# Predictions of a model fitted to DFT for real and hypothetical materials (not calculations)

Within ML-r2SCAN with HSE06 band edges, AlGaN₂ (0001) covered by YSi (remark: this method failed a lab check) is found to have an electron injection barrier of 0.84 eV. Within ML-r2SCAN+rVV10 with HSE06 band edges, the CoAl (110)/CaSnO₃ (001) (orthorhombic perovskite type) interface is found to have an electron injection barrier of 0.42 eV.